amorphous Mg49S39Y12 oxide by ML-DFT-HSE06 (remark: a learned potential made the glass) → estimated bandgap energy with band tails included 5.58 eV
MgTe (10-10) (P63mc)/MgMoN2 (0001) (P63/mmc) heterointerface by ML-r2SCAN+rVV10 with HSE06 band edges → ΔE_v (film relative to the substrate) -1.98 eV
AlGaSb2 (001) with a WC overlayer by ML-DFT-r2SCAN → interface energy 2.42 J/m^2
Ra2HfS4 [I4/mmm], neutral V_Hf, hafnium-rich environment by ML-r2SCAN+rVV10 → defect formation energy 8.61 eV